Estimated by a model fitted to DFT

According to surrogate HSE06, the nearest-neighbour configuration of one Mo atom in place of a host Sn atom and Nb at a site normally held by Sn in romarchite (SnO) has a binding energy (Fermi level at mid-gap) of -0.18 eV. At the ML-predicted r2SCAN level, interstitial As in the +3 charge state in garnet Y3Al5O12 shows an energy barrier for diffusion (excluding formation) of 1.13 eV. At the ML-predicted HSE06 level, N on O's site next to Se on O's site in monoclinic ZrO2 (remark: shallow levels aren't counted) shows an energy of the +3/+1 transition below the conduction band bottom of 3.52 eV. At the surrogate r2SCAN level, Mo interstitial carrying total charge +1 in α-Al2O3 shows a migration energy of 2.76 eV. According to ML-estimated HSE06, interstitial H paired with a Na interstitial in o-HfO2 (Pca21) (remark: shallow levels aren't counted) has a transition level above valence band (+2/0) of 3.8 eV. According to estimated hybrid DFT (HSE06), Zn on Y's site next to interstitial vanadium (V, which isn't a vacancy) in cubic Y2O3 (Ia-3) (remark: shallow levels aren't counted) has a triple donor level (3+/2+) above E$_v$ of 0.17 eV. At the estimated HSE06 level, the S_O-Si_Ge pair in quartz-type GeO2 (remark: shallow levels aren't counted) shows a +3/+2 transition level relative to the CBM (downward) of 5.37 eV. At the ML-estimated HSE06 level, Mo substituting for Ga with substitutional O on the As site as its nearest neighbour in ZB GaAs (remark: shallow levels aren't counted) shows an energy of the +1/0 transition below the conduction band bottom of 0.68 eV.